Machine-learning estimates, not calculations

According to ML-estimated r2SCAN+rVV10, the interface between Pt(001) and NbN(110) (rock salt type) (remark: this method has passed no lab check, and failed one on pairs that react) has a work of separation of 4.03 J m⁻².
According to ML-estimated r2SCAN+rVV10, WC(10-11) on TlF(001) (remark: this method failed a lab check: work of separation) has a work of separation of 1.26 J m⁻².
According to ML-estimated r2SCAN+rVV10, Ti2AlC(0001) on NbC(100) has a work of separation of 4.07 J m⁻².
At the ML-estimated r2SCAN+rVV10 level, the interface between K(110) and C(111) (diamond structure) (remark: this method failed its lab check) shows a work of separation of 0.77 J m⁻².
At the ML-estimated r2SCAN+rVV10 level, ThTe(111) on TiIr3(100) shows a work of separation of 4.05 J m⁻².
At the ML-estimated r2SCAN+rVV10 level, TaN(10-11) [P-62m] on SnO(001) (remark: this method failed a lab check: work of separation) shows a work of separation of 0.92 J m⁻².
According to ML-estimated r2SCAN+rVV10, SrNbO3(101) on Si(100) (remark: this method failed a lab check: work of separation) has a work of separation of 2.3 J m⁻².
At the ML-estimated r2SCAN+rVV10 level, Cu(111) on TiS2(0001) (remark: this method failed a lab check: work of separation) shows a work of separation of 1.57 J m⁻².